Rough figures, taken from calculations and perturbed at random

Q: What does approximate HSE06 give for the H–N complex (H<sub>i</sub>–N<sub>i</sub>) in 4H-SiC (P6<sub>3</sub>mc) (remark: N_i can rearrange into a lower defect)?
A: The complex binding energy (neutral pair from neutral constituents, positive if bound) is 3.46 eV.

Task: estimate the approximate HSE06 result for Sn on Hf's site next to interstitial O in monoclinic HfO2 (P21/c).
Answer: complex binding energy (Sn<sub>Hf</sub><sup>0</sup> + O<sub>i</sub><sup>2+</sup> → (Sn<sub>Hf</sub>–O<sub>i</sub>)<sup>2+</sup>, positive if bound) 0.42 eV